| Compound | Space group | System | Functional | Result |
|---|---|---|---|---|
| Sr5Mg5Te2As4P2 | C2/c | at a temperature of 300 K | ML-r2SCAN+rVV10 | isotopically pure lattice thermal conductivity 2.5 W/m-K |
| MgCd3Se4 | P-43m | - | ML-r2SCAN+rVV10 | mean κ_lat at 300 K with no phonon–isotope scattering (r2SCAN phonon BTE) 5 W/m-K |
| Ag2InGaO4 | P-3m1 | at a temperature of 300 K | ML-DFT-r2SCAN | isotopically pure lattice thermal conductivity 13 W/m-K |
| BeSiTe3 | Cc | temperature: 300 | ML-DFT-r2SCAN | mean κ_lat at 300 K with no phonon–isotope scattering (r2SCAN phonon BTE) 7 W/m-K |
| YAlTeO6 | P-31c | temperature: 300 | ML-DFT-r2SCAN | mean κ_lat at 300 K with no phonon–isotope scattering (r2SCAN phonon BTE) 12 W/m-K |
| BeAl2C2 | P-4m2 | at a temperature of 300 K | ML-DFT-r2SCAN | isotopically pure lattice thermal conductivity 42 W/m-K |
| HfZrSi2Ge2O12 | R-3m | temperature: 300 | ML-DFT-r2SCAN | mean κ_lat at 300 K with no phonon–isotope scattering (r2SCAN phonon BTE) 15 W/m-K |
| BeZnSi2As4 | I-42m | at a temperature of 300 K | ML-DFT-r2SCAN | isotopically pure lattice thermal conductivity 48 W/m-K |
| Ba2SiS3F2 | Pnma | at a temperature of 300 K | ML-DFT-r2SCAN | isotopically pure lattice thermal conductivity 2.0 W/m-K |
| NaLuMg4S6 | R-3m | temperature: 300 | ML-DFT-r2SCAN | mean κ_lat at 300 K with no phonon–isotope scattering (r2SCAN phonon BTE) 9 W/m-K |
| SrAs2O4 | Pnma | at a temperature of 300 K | ML-DFT-r2SCAN | isotopically pure lattice thermal conductivity 2.7 W/m-K |
| MgB2O4 | Pbcn | at 300 K | ML-DFT-r2SCAN | isotopically pure lattice thermal conductivity 7 W/m-K |